Learned estimates of DFT results for real and hypothetical materials (not first-principles results)

With ML-HSE06 + SOC, we obtain for an InGaAs (31.25% In)/AlN heterostructure, (110) orientation, at the in-plane lattice constant of GaAs (remark: this method failed a lab check) a conduction band offset (AlN relative to In0.3125Ga0.6875As) of 1.23 eV.

With ML-r²SCAN, we obtain for amorphous Hf80Al8Si8Mo4 oxide (remark: a learned potential made the glass) a static k value of 16.7.

With ML-r²SCAN with hybrid band edges, we obtain for amorphous HfTiO4 on Ga2AsP (remark: a learned potential made the glass; this method failed a lab check) a conduction band offset (CBO, HfTiO4 relative to Ga2AsP) of 0.68 eV.

Calculations on Sr3(SeO3)2Cl2 (space group C2) with ML-r²SCAN yield a heat of formation of -2.23 eV atom⁻¹.

Calculations on Ti4GeC3 MAX phase with ML-HSE06 yield a predicted electronic band gap of 0.00 eV.

Calculations on I4/mcm Zr2Si(101) on F-43m AlP(110) with ML-r²SCAN+rVV10 with HSE06 band edges (remark: this method failed a lab check) yield a ΦBn of 0.69 eV.

With ML-r²SCAN+rVV10, we obtain for samarium mercury sulfide (Sm2HgS4) (space group Fd-3m) (T = 300 K) an isotopically pure κph of 1.58 W/m·K.

Calculations on the (11-22) surface of Ti2FeRu3O11 (space group P-6m2) with ML-RPBE yield a sulfur adsorption energy calculated with the RPBE functional of -0.31 eV.